Estimates, from a fitted model

For each compound: ML-estimated volume per atom [Å³ per atom]; ML-estimated coefficient of thermal conductivity [W/(m K)]; ML-estimated Debye temperature [K]
PC₀.₉₄Ba₀.₀₆F₃: 15.95 2.19 177
NaCr₂B₄: 9.71 18.5 738
Tl₂PbF₆: 17.56 0.73 152
Zn₂NbCl₂: 19.02 8.1 261
Sr₄Au₃Ni₂₀: 14.73 23.4 321
CsLaSiO₄ [Pcca, No. 54]: 16.78 1.55 326
CsBi3O5: 20.1 1.01 180
TiBa₄Br₄O₄: 25.0 1.04 201
RbTi₂Nb₃O₁₂: 14.00 1.77 440
Zr3RhS: 18.89 6.5 278
GdO₂: 13.23 5.3 402
MnIBr2O2: 23.5 1.09 162
La3B(SeO)3: 20.6 1.92 263
RbNbV₂O₈ [C2/m, No. 12]: 15.91 2.01 328
Ba2GdLuSe5 [Cmc21]: 29.4 0.83 209
SrTlAs₃S₆ [Fdd2, No. 43]: 25.2 0.62 198
GeH₆OI₃N₂.₉₅Cl₀.₀₅: 17.71 1.10 169
ErB₄W [Cmmm, No. 65]: 10.46 12.1 646
TaH8N2OF5 [Cc]: 8.93 1.32 301
SmV₃H₆O₁₂ [P6̄, No. 174]: 11.27 1.81 380
Ce₉Bi₁₆Cl₃: 30.2 4.20 164
SrCuSb₂O₇: 12.85 2.94 412
K₂HfTeO₆: 13.04 6.1 553
Fe3Cl7: 22.5 2.55 215